Surrogate-model predictions

cubic Pd₃Sn(111)/tetragonal VNi₃(112); surrogate r²SCAN+rVV10; work of separation 3.7 J/m²
R-3m RbSmO2(10-11) on I4/mmm Sr4As2O(001); surrogate r²SCAN+rVV10; work of separation 0.3 J/m²